Machine-learning estimates, not calculations

2H-WSe2 (P63/mmc), Cl on Se's site next to Cu on W's site | ML-HSE06 | binding energy (positive if they attract) (Cl_Se(+1) + Cu_W(-2) → Cl_Se–Cu_W(-1)) 1.65 eV
calcium difluoride (No. 225), Te$_{i}$ migration, fluorite-type, +6 charge state | surrogate r²SCAN | migration barrier 3.34 eV
tetragonal tin(II) oxide, interstitial Be atom next to an interstitial H atom (Be$_{i}$–H$_{i}$) | ML-HSE06 | binding energy (positive if they attract) (Fermi level at mid-gap) -0.28 eV
elemental silicon, interstitial Cu atom next to an interstitial Ni atom (Cu$_{i}$–Ni$_{i}$) | surrogate HSE06 | binding energy (positive if they attract) (Fermi level at mid-gap) 0.12 eV